# Machine-learning estimates for possibly hypothetical materials (not calculations)

Calculations on KNbₓSb₁₋ₓO₃ (x = 0.5)/PbZrO₃ on a (001) SrTiO₃ substrate with an ML model of a dielectric-dependent hybrid with spin–orbit coupling (remark: this method failed a lab check) yield an electron barrier from the first layer into the second of -0.29 eV. Calculations on SrSnₓTi₁₋ₓO₃ (x = 0.25)/AgTaO₃ on a (001) K₀.₅Na₀.₅TaO₃ substrate with an ML model of a dielectric-dependent hybrid with spin–orbit coupling (remark: this method failed a lab check) yield an electron barrier from the first layer into the second of 0.08 eV. With an ML model of a dielectric-dependent hybrid with spin–orbit coupling, we obtain for PbTiₓGe₁₋ₓO₃ (x = 0.25)/BaSnₓTi₁₋ₓO₃ (x = 0.25) on a (001) Ba₀.₅Sr₀.₅TiO₃ substrate (remark: this method failed a lab check) an electron barrier from the first layer into the second of -0.01 eV. Calculations on PbZrₓSn₁₋ₓO₃ (x = 0.25)/YInO₃ on a (001) BaSnO₃ substrate with an ML model of a dielectric-dependent hybrid with spin–orbit coupling (remark: this method failed a lab check) yield an electron barrier from the first layer into the second of 0.64 eV. With an ML model of a dielectric-dependent hybrid with spin–orbit coupling, we obtain for β-AlInₓGa₁₋ₓO₃ (x = 0.25)/β-Al₁.₂₅In₀.₅Ga₀.₂₅O₃ on a (001) β-Ga₂O₃ substrate (remark: this method failed a lab check) an electron barrier from the first layer into the second of -0.09 eV. With an ML model of a dielectric-dependent hybrid with spin–orbit coupling, we obtain for PbGeO₃/AgTaₓNb₁₋ₓO₃ (x = 0.25) on a (001) NaTa₀.₇₅Nb₀.₂₅O₃ substrate (remark: this method failed a lab check) an electron barrier from the first layer into the second of 1.37 eV. Calculations on LaGaₓSc₁₋ₓO₃ (x = 0.75)/SrHfO₃ on a (001) KNbO₃ substrate with an ML model of a dielectric-dependent hybrid with spin–orbit coupling (remark: this method failed a lab check) yield an electron barrier from the first layer into the second of -0.45 eV. Calculations on CaZr0.5Ge0.5O3/Sr0.5Pb0.5TiO3 on SrTiO3(001) with an ML model of a dielectric-dependent hybrid with spin–orbit coupling (remark: this method failed a lab check) yield an electron barrier from the first layer into the second of -2.48 eV. Calculations on SrZrₓGe₁₋ₓO₃ (x = 0.25)/KTaₓSb₁₋ₓO₃ (x = 0.5) on a (001) PrYO₃ substrate with an ML model of a dielectric-dependent hybrid with spin–orbit coupling (remark: this method failed a lab check) yield an electron barrier from the first layer into the second of 0.08 eV. Calculations on PbZr0.25Ti0.75O3/CaSnO3 on LaScO3(001) with an ML model of a dielectric-dependent hybrid with spin–orbit coupling (remark: this method failed a lab check) yield an electron barrier from the first layer into the second of 0.46 eV. With an ML model of a dielectric-dependent hybrid with spin–orbit coupling, we obtain for β-AlGaO₃/β-Al₂O₃ on a (−201) β-Ga₂O₃ substrate (remark: this method failed a lab check) an electron barrier from the first layer into the second of 0.90 eV. With an ML model of a dielectric-dependent hybrid with spin–orbit coupling, we obtain for La0.5Bi0.5Sc0.5In0.5O3/KTaO3 on SrTiO3(001) (remark: this method failed a lab check) an electron barrier from the first layer into the second of -1.21 eV.